Estimated by a model fitted to DFT

{"compound": "rhombohedral SnSb2Te4(0001) on top of tetragonal CaMoO4(001)", "method": "ML-estimated r²SCAN+rVV10", "W_sep [J/m2]": 0.27}
{"compound": "hexagonal MoN(11-20) on top of rhombohedral Ba3As2O8(0001)", "method": "ML-estimated r²SCAN+rVV10", "remark": "this method failed a lab check: work of separation", "W_sep [J/m2]": 1.36}
{"compound": "cubic ScPt(111) on top of cubic TbAs(100)", "method": "ML-estimated r²SCAN+rVV10", "W_sep [J/m2]": 1.85}
{"compound": "orthorhombic LaBO3(100) on top of rhombohedral AlF3(10-11)", "method": "ML-estimated r²SCAN+rVV10", "W_sep [J/m2]": 1.8}
{"compound": "SiO2(100) [I-42d] on top of rhombohedral ZnCO3(10-14)", "method": "ML-estimated r²SCAN+rVV10", "W_sep [J/m2]": 1.54}
{"compound": "cubic LaS(100) on top of monoclinic CuAl(11-2)", "method": "ML-estimated r²SCAN+rVV10", "W_sep [J/m2]": 1.48}
{"compound": "hexagonal ThIr5(0001) on top of hexagonal LaBr3(11-20)", "method": "ML-estimated r²SCAN+rVV10", "remark": "this method failed a lab check: work of separation", "W_sep [J/m2]": 0.83}
{"compound": "monoclinic La2Si2O7(011) on top of cubic Si(100)", "method": "ML-estimated r²SCAN+rVV10", "W_sep [J/m2]": 0.96}